These calculated values have been blurred a little, so none is exact

monoclinic HfO2, substitutional Sn on the Hf site and an interstitial Li atom side by side; approximate HSE06; pair binding energy at total charge +1 0.29 eV